Note: every value here is a machine-learned estimate of the named method's result; none was calculated or measured. Some random noise has been added.

Our estimated r2SCAN estimate of the interfacial segregation energy (energy at the preferred interface site, taking the semiconductor interior as zero) for arsenic on the Si sublattice located at the Si(001)/WNi4 (relaxed from COD 1523560) boundary (remark: an idealized interface) is about -0.65 eV.
According to estimated r2SCAN, the interface segregation energy (lowest-energy interface site minus semiconductor bulk site) for carbon on a host lattice site in the interfacial region of TiB2/Si(111) (remark: an idealized interface) equals -0.7 eV.
Result for magnesium on the Ge sublattice at the Ge(001) face beneath a layer of Bi (remark: an idealized interface), estimated r2SCAN level, bulk-to-interface transfer energy (dopant energy at the best interface site minus that in the semiconductor): about -1.59 eV.
In this work, the dopant segregation energy (positive if the dopant prefers the semiconductor interior to every interface site) for magnesium occupying one Si site at the junction of a-Lu0.8Ti0.2O1.6 and Si(001) (remark: an idealized interface; a learned potential made the glass) at the estimated r2SCAN level is -1.8 eV.
In this work, the segregation energy per atom (most stable interface position minus a position inside the semiconductor) for zinc on a host lattice site at the boundary between Si(110) and a film of TaC (remark: an idealized interface) at the estimated r2SCAN level is about -1.9 eV.
For the segregation energy (best interface site versus semiconductor bulk, negative values favour pile-up) for interstitial niobium at the plane of contact between TiAl and Si(001) (remark: an idealized interface), the estimated r2SCAN value is -2.66 eV.
In the case of boron at an interstitial site located at the Si(111)/Cu (fcc) boundary (remark: an idealized interface), the segregation energy (final minus initial energy as the dopant leaves the semiconductor interior for the best interface site) from estimated r2SCAN is -2.1 eV.
The short answer is that the estimated r2SCAN interface segregation energy (lowest-energy interface site minus semiconductor bulk site) for bismuth on a host lattice site at an interface site in the V/Ge(001) stack (remark: an idealized interface) is about -1.35 eV.
Evaluating the best-site segregation energy (interface minus semiconductor interior) for arsenic at a site normally held by Ge at the junction of Pt and Ge(110) (remark: an idealized interface) with estimated r2SCAN gives -0.9 eV.
Our estimated r2SCAN estimate of the bulk-to-interface segregation energy for selenium substituting for Si at the a-Sc0.9Al0.1O1.5/Si(001) interface (remark: an idealized interface; a learned potential made the glass) is about -1.30 eV.
Estimated r2SCAN puts the bulk-to-interface transfer energy (dopant energy at the best interface site minus that in the semiconductor) for one indium atom in place of a host Si atom where TaV2 meets Si(110) (remark: an idealized interface) at -1.21 eV.
The interface segregation energy for the molybdenum interstitial sitting between the LaCu2 film and the Si(111) surface (remark: an idealized interface), according to estimated r2SCAN, is -1.84 eV.
For a system consisting of an extra manganese atom between lattice sites sitting between the ScPd2Ga (relaxed from COD 1523491) film and the Ge(001) surface (remark: an idealized interface), the estimated r2SCAN interface segregation energy is -2.5 eV.
We consider substitutional selenium on the Ge site placed at the YNi-on-Ge(110) interface (remark: an idealized interface), for which the estimated r2SCAN solute segregation energy (energy with the dopant at its preferred interface site less that with it in the semiconductor) is about -2.9 eV.
